Estimates only: a machine-learned model predicted what each named method would give, and no value below is a calculation or measurement. Some random noise has been added.

Within ML-r2SCAN, the energy of segregation (dopant at the optimal interface site minus dopant in the semiconductor) for AuSn (relaxed from COD 1510301) on Si(001) with a substitutional Sn atom at the interface (remark: an idealized interface) comes to -1.14 eV.
The segregation energy (final minus initial energy as the dopant leaves the semiconductor interior for the best interface site) for a single Ta interstitial at the interface that SiGe(001) forms with HfSi2 (C49) (remark: an idealized interface), according to ML-r2SCAN, is -2.7 eV.
According to ML-r2SCAN, the segregation energy (energy change on moving the dopant from inside the semiconductor to its most stable interface site) for a single Ga atom replacing Si sitting between the RhSi (FeSi type) film and the Si(110) surface (remark: an idealized interface) equals -1.0 eV.
Within ML-r2SCAN, the solute segregation energy (energy with the dopant at its preferred interface site less that with it in the semiconductor) for substitutional As sitting between the amorphous HfTiO4 film and the Si(001) surface (remark: an idealized interface; a learned potential made the glass) comes to -0.8 eV.
For one Li atom in an interstitial position at the interface of LaB6 on Si(001) (remark: an idealized interface), ML-r2SCAN gives the bulk-to-interface segregation energy as -0.6 eV.
According to ML-r2SCAN, the segregation energy (final minus initial energy as the dopant leaves the semiconductor interior for the best interface site) for the Hf interstitial at the junction of HfGe2 (C49) and Si(110) (remark: an idealized interface) equals -2.59 eV.
Turning to the Be_Si substitutional defect at the boundary between SiGe(001) and a film of Ni2Si (Co2Si type) (remark: an idealized interface), the ML-r2SCAN interfacial dopant segregation energy amounts to -1.23 eV.
With the ML-r2SCAN functional, the segregation energy (dopant energy at the best interface site minus that inside the semiconductor) for In at a site normally held by Si placed at the LaGe (relaxed from COD 7222537)-on-Si(111) interface (remark: an idealized interface) works out to -1.1 eV.
Going by ML-r2SCAN, the interfacial segregation energy for the H interstitial at the buried interface of ScSi-covered Si(111) (remark: an idealized interface) should be about -1.2 eV.
ML-r2SCAN puts the dopant segregation energy for substitutional As on the Ge site in the interfacial region of Yb3Ge5 (AlB2 type with ordered vacancies)/Ge(111) (remark: an idealized interface) at -1.0 eV.
For reference, the ML-r2SCAN interface segregation energy for In occupying one Si site located at the Si(001)/Pd boundary (remark: an idealized interface) is -1.9 eV.
